These notes report only estimates from a machine-learned model of what the named methods would give, not calculations or measurements. Some random noise has been added.

Applied to a layer of aluminum(001) on a substrate of titanium disilicide (001) (C49 structure) with carbon impurities at 1.4e15 cm⁻² sandwiched between them (remark: this method has passed no lab check, and failed one on pairs that react), ML-r²SCAN+rVV10 gives the work of separation as 1.3 J/m^2.
Turning to dinickel boride (112) (CuAl2 type) covered first with 13.0 atoms of nitrogen per square nanometre and then with gold(001) (remark: not checked against measurements), the ML-r²SCAN impurity-modified work of separation amounts to 0.22 J/m^2.
Result for indium(101) on zirconia(001) (tetragonal zirconia structure) with a sheet density of 9.7e14 carbon atoms per cm² trapped beneath the film (remark: this method failed a lab check: a work of adhesion's change between two substrates), ML-r²SCAN+rVV10 level, relaxed work of separation (cost per unit area of detaching the film, with the impurity on the more favourable face): 0.6 J/m^2.
In this work, the relaxed separation work for osmium(0001) on molybdenum mononitride (10-10) (δ-MoN type) with an amount of boron equivalent to 0.80 ML trapped beneath the film (remark: this method has passed no lab check, and failed one on pairs that react) at the ML-r²SCAN+rVV10 level is 3.7 J/m^2.
The ML-r²SCAN data give the relaxed work of separation (cost per unit area of detaching the film, with the impurity on the more favourable face) for tantalum(110) bonded to BaO-terminated barium titanate (001) (cubic perovskite type) with carbon at a dose of 3.2e14 cm^-2 in between (remark: not checked against measurements) as 0.70 J/m^2.
Note on iridium(111) deposited over oxygen at a coverage of 0.80 ML on potassium chloride (001) (rock salt type) (remark: not checked against measurements): relaxed interfacial work of separation with ML-r²SCAN is about 0.05 J/m^2.
